In place of calculations or measurements, all entries below give a machine-learned model's estimate of what the named method would yield. Some random noise has been added.

The entry for the fluorine–iron complex (F_P–Fe_In) in InP records the ML-predicted DFT-HSE06 binding energy Eb for neutral defects (positive means attraction) as 0.1 eV.
The minimum segregation energy (interface minus semiconductor interior, at the most favourable site) that ML-predicted DFT-r2SCAN assigns to the S-on-Ge substitution placed at the Zr₅Ge₃-on-Ge (111) interface (remark: an idealized interface) is about -3.6 eV.
ML-predicted DFT-r2SCAN interfacial work of separation for an interface holding 7.2 atoms of Mn per square nanometre between W (110) and Ta-terminated tungsten carbide-structured TaN (0001) (remark: not checked against measurements): 4.6 J/m^2.
Our ML-predicted DFT-r2SCAN estimate of the best-site segregation energy (interface minus semiconductor interior) for one Se atom in place of a host Si atom where RhGa (relaxed from COD 1540930) meets SiGe (110) (remark: an idealized interface) is -1.7 eV.
Here the best-site segregation energy (interface minus semiconductor interior) for Pt at an interstitial site at an interface site in the TiB₂/Ge (001) stack (remark: an idealized interface) is given by ML-predicted DFT-r2SCAN as -2.7 eV.
At the ML-predicted DFT-HSE06 level, the binding energy (positive if they attract) (between neutral defects) for a substitutional Sb impurity at the O site complexed with the O vacancy in ceria (ceric oxide) is 2.2 eV.
ML-predicted DFT-r2SCAN predicts the bulk-to-interface transfer energy (dopant energy at the best interface site minus that in the semiconductor) for Zn on the Si sublattice located at the SiGe (110)/Au₅Sn (relaxed from COD 1510571) boundary (remark: an idealized interface) to be -0.7 eV.
Going by ML-predicted DFT-HSE06, the binding energy for neutral pair from neutral constituents (> 0 is attractive) for Ca on Mo's site next to Pt on Mo's site in 2H-MoS2 (P63/mmc) should be 0.61 eV.
Modelling a film of Pb (001) on LiNbO₃ (112̄0) with 7.3 atoms/nm² of Zr at the interface (remark: not checked against measurements) with ML-predicted DFT-r2SCAN, one finds that the relaxed separation work (lower of the values for leaving the impurity on the film or on the substrate) is 1.10 J/m^2.
At the ML-predicted DFT-r2SCAN level, the bulk-to-interface transfer energy (dopant energy at the best interface site minus that in the semiconductor) for the Al (fcc)/Si (110) interface with substitutional Be (remark: an idealized interface) is about -1.46 eV.
Entry for In on Be's site next to Se on O's site in wurtzite BeO (P63mc): ML-predicted DFT-HSE06 complex binding energy (neutral defects, positive means attraction) = about -0.2 eV.
Q: What is the ML-predicted DFT-r2SCAN relaxed separation work (lower of the values for leaving the impurity on the film or on the substrate) for Nb (110) bonded to Mo₂C (111) with 6.1e14 C atoms per square centimetre in between (remark: not checked against measurements)? A: 3.5 J/m^2.
The entry for the Co_i defect held at a cluster of two Zn substituted next to a vacancy in diamond-cubic Ge (Fd-3m) records the ML-predicted DFT-HSE06 interstitial binding energy (relative to the existing neutral cluster and a distant neutral interstitial, positive if bound) as 2.3 eV.
